Machine-learning estimates, not calculations

compound, functional, work of separation per unit area [J/m^2]
TaIr3(100) on top of molybdenum phosphide (10-10), ML-predicted r2SCAN+rVV10, 4.56
silica(001) [P4_12_12] on top of potassium auride oxide (110), ML-predicted r2SCAN+rVV10, 1.45